Estimates for ideal, clean interfaces

Crystal, Theory, Remark, Work of separation [J/m²]
cubic HfMo2(100)/cubic Nb3Au(100) junction, ML-predicted r2SCAN+rVV10, -, 5.65
trigonal HfTe2(0001)/orthorhombic SnS(100) junction, ML-predicted r2SCAN+rVV10, this method failed a lab check: work of separation, 0.33
cubic BaNbO3(110)/orthorhombic BaAg2(011) junction, ML-predicted r2SCAN+rVV10, -, 1.15
cubic TaC(100)/orthorhombic K2PtS2(001) junction, ML-predicted r2SCAN+rVV10, this method failed a lab check: work of separation, 0.42
P63/mmc La(0001) on Pnma ThS2(001), ML-predicted r2SCAN+rVV10, this method failed a lab check: work of separation, 1.72
hexagonal Ti3SiC2(10-12)/tetragonal Cu2CdSnTe4(001) junction, ML-predicted r2SCAN+rVV10, this method failed a lab check: work of separation, 1.22
4H SiC(0001)B/orthorhombic Na2PtO2(011) junction, ML-predicted r2SCAN+rVV10, -, 1.82
Fm-3m Ir2P(100) on Fm-3m Rh(111), ML-predicted r2SCAN+rVV10, -, 4.93
cubic LaRh2(100)/tetragonal MoSi2(110) junction, ML-predicted r2SCAN+rVV10, -, 3.52
R-3m KBiS2(10-14) on R-3m KLuS2(10-14), ML-predicted r2SCAN+rVV10, -, 0.94
cubic NiAl(110)/tetragonal V5Si3(110) junction, ML-predicted r2SCAN+rVV10, -, 3.78
cubic ScAs(100)/cubic Mg2Si(111) junction, ML-predicted r2SCAN+rVV10, this method failed a lab check: work of separation, 1.01
rhombohedral PdCoO2(01-12)/cubic LiCl(100) junction, ML-predicted r2SCAN+rVV10, this method failed a lab check: work of separation, 0.53
Pm-3m ScRh3(100) on Pm-3m Po(100), ML-predicted r2SCAN+rVV10, -, 2.3
Pb(001) in contact with V2C(110), ML-predicted r2SCAN+rVV10, "this method has passed no lab check, and failed one on pairs that react", 2.08
trigonal Co2AlSi2(01-11)/monoclinic Cu2SnS3(010) junction, ML-predicted r2SCAN+rVV10, this method failed a lab check: work of separation, 1.66
cubic RuAl(110)/orthorhombic Ag2BaSnSe4(001) junction, ML-predicted r2SCAN+rVV10, this method failed a lab check: work of separation, 1.63
P63/mmc Nb2AlC(0001) on Pnma BaCu2S2(101), ML-predicted r2SCAN+rVV10, this method failed a lab check: work of separation, 3.06
F-43m GaAs(110) on Immm CsS(011), ML-predicted r2SCAN+rVV10, -, 0.35
trigonal Ni2In3(10-10)/cubic TiN(100) junction, ML-predicted r2SCAN+rVV10, -, 1.4
P63/mcm Hf5Al3N(10-10) on I-42d CuAlSe2(110), ML-predicted r2SCAN+rVV10, this method failed a lab check: work of separation, 1.61
P-3m1 Er2O2Se(0001) on P42/nmc ZrO2(101), ML-predicted r2SCAN+rVV10, -, 2.32
P-6m2 MoP(10-10) on Pnma Pd3B(110), ML-predicted r2SCAN+rVV10, -, 2.88
orthorhombic TiSi(001)/trigonal MgI2(0001) junction, ML-predicted r2SCAN+rVV10, this method failed a lab check: work of separation, 0.38
orthorhombic Pd7Se4(010)/triclinic HfZrO4(101) [baddeleyite (-101)] junction, ML-predicted r2SCAN+rVV10, this method failed a lab check: work of separation, 1.16
cubic NiSi2(110)/cubic SrS(100) junction, ML-predicted r2SCAN+rVV10, this method failed a lab check: work of separation, 0.53
orthorhombic GeS(100)/monoclinic Ga2O3(100) junction, ML-predicted r2SCAN+rVV10, -, 0.45
I4/mmm MoSi2(101) on C2/m As2Te3(100), ML-predicted r2SCAN+rVV10, this method failed a lab check: work of separation, 1.34
cubic RuSi(110)/tetragonal Bi2MgO6(110) junction, ML-predicted r2SCAN+rVV10, -, 4.88
tetragonal Nb5Se4(110)/orthorhombic AgCd2GaS4(100) junction, ML-predicted r2SCAN+rVV10, this method failed a lab check: work of separation, 0.85
orthorhombic V2C(110)/hexagonal PdTe(10-10) junction, ML-predicted r2SCAN+rVV10, -, 3.48
hexagonal BaAgP(10-10)/tetragonal HgCdTe2(001) [zincblende (100)] junction, ML-predicted r2SCAN+rVV10, -, 0.67